| formula | symmetry | case | functional | result |
|---|---|---|---|---|
| tetragonal VCu3NiAg9Pd2 | P4mm, no. 99 | - | ML-r2SCAN meta-GGA | largest spin magnetic moment in an atom-centered sphere 2.0 Bohr magnetons |
| rhombohedral CsInTe2 | R-3m, no. 166 | at 300 K | ML-r2SCAN+rVV10 | phonon thermal conductivity κ_ph in grains of size 100 nm 0.8 W/(m·K) |
| tetragonal Ca2USbO6 | P-42m, no. 111 | - | ML-r2SCAN+U | density-of-states mass m_d* for holes 11 m_0 |
| AuZn6Hf2 | Immm | - | ML-r2SCAN meta-GGA | ρλ 17 ×10⁻¹⁶ Ω m² |
| rhombohedral YbV5Bi2IrRh | R-3m, no. 166 | - | ML-r2SCAN meta-GGA | magnitude of the spin polarisation of the Fermi-level density of states 1 % |
| orthorhombic BaPtZn4 | Pmma, no. 51 | - | ML-r2SCAN meta-GGA | lowest unscreened intraband plasma energy over electric-field directions 2.9 eV |
| orthorhombic Mg5Ca6Ga | Immm, no. 71 | - | ML-r2SCAN meta-GGA | color coordinate L* 83 |
| HfTiIn3 | Pm-3m | - | ML-r2SCAN meta-GGA | estimated band-gap energy (incl. SOC) 0.0 eV |